Approximate values from a learned model for known or invented materials (not first-principles results).

[ML-r2SCAN with HSE06 band edges] NbH2 on SiGe(110) (remark: this method failed a lab check): electron barrier = 0.6 eV
[ML-r2SCAN with HSE06 band edges] c-BN(110) covered by HfRh (remark: this method failed a lab check): electron barrier = 3.0 eV
[ML-r2SCAN with HSE06 band edges] AlGaN2(0001) covered by EuSi2 (remark: this method failed a lab check): electron barrier = 0.9 eV
[ML-r2SCAN with HSE06 band edges] β-Ga2O3(-201) covered by TiIr3 (remark: this method failed a lab check): electron barrier = 0.2 eV
[ML-r2SCAN with HSE06 band edges] Si(111) covered by ScPt3 (remark: this method failed a lab check): electron barrier = 0.6 eV
[ML-r2SCAN with HSE06 band edges] β-Ga2O3(001) covered by Nb4N5 (remark: this method failed a lab check): electron barrier = 0.2 eV
[ML-r2SCAN with HSE06 band edges] GaN(000-1) covered by YGe (remark: this method failed a lab check): electron barrier = 0.7 eV
[ML-r2SCAN with HSE06 band edges] InAs(001) covered by CaPb3 (remark: this method failed a lab check): electron barrier = -0.7 eV
[ML-r2SCAN with HSE06 band edges] ZrGe on InGaP2(001) (remark: this method failed a lab check): electron barrier = 0.8 eV
[ML-r2SCAN with HSE06 band edges] Ga2AsP(001) covered by TiC (remark: this method failed a lab check): electron barrier = 0.8 eV
[ML-r2SCAN with HSE06 band edges] β-Ga2O3(100) covered by ScB12 (remark: this method failed a lab check): electron barrier = 0.1 eV
[ML-r2SCAN with HSE06 band edges] AlAs(110) covered by Mg3La (remark: this method failed a lab check): electron barrier = 0.6 eV